Surrogate-model predictions

Pnma PbCl2(001) on R-3m CdCl2(0001) | ML-r²SCAN+rVV10 | work of separation 0.2 J/m²
Im-3m W(110) on P63/mcm Hf5Al3N(10-10) | ML-r²SCAN+rVV10 | work of separation 5.1 J/m²
Pnma CoB(210) on P4mm BaTiO3(100) | ML-r²SCAN+rVV10 (remark: this method failed a lab check: work of separation) | work of separation 1.8 J/m²
C2/m Nb2Se(100) on Fm-3m SnTe(100) | ML-r²SCAN+rVV10 (remark: this method failed a lab check: work of separation) | work of separation 1.2 J/m²
Fm-3m PmPo(100) on P63/mmc Zr(0001) | ML-r²SCAN+rVV10 | work of separation 2 J/m²
Fm-3m Ir(111) on Fd-3m Bi2Ir2O7(111) | ML-r²SCAN+rVV10 | work of separation 2.9 J/m²
Dy(0001)/HoTe(100) interface | ML-r²SCAN+rVV10 | work of separation 1.6 J/m²
RuAl(100)/Cu3Al(100) interface | ML-r²SCAN+rVV10 | work of separation 4.2 J/m²
F-43m ScAuSn(110) on Fm-3m LuN(100) | ML-r²SCAN+rVV10 | work of separation 1.4 J/m²
OsSb2(010)/Ca2SnO4(010) interface | ML-r²SCAN+rVV10 | work of separation 1.7 J/m²
CoB(110)/NdTe(100) interface | ML-r²SCAN+rVV10 | work of separation 2.3 J/m²
Ni2In3(01-11)/YH2(111) interface | ML-r²SCAN+rVV10 | work of separation 1.5 J/m²